Estimates for ideal, clean interfaces

| Crystal | Functional | Remark | Work per unit area to separate the interface into two free surfaces [J/m^2] |
|---|---|---|---|
| Li(110) (Im$\bar{3}$m)/Na$_2$Se(110) (Fm$\bar{3}$m) | estimated r2SCAN+rVV10 | this method failed a lab check: work of separation | 0.73 |
| V$_3$B$_4$(110) (Immm)/VB$_2$(10$\bar{1}$2) (P6/mmm) | estimated r2SCAN+rVV10 | - | 4.5 |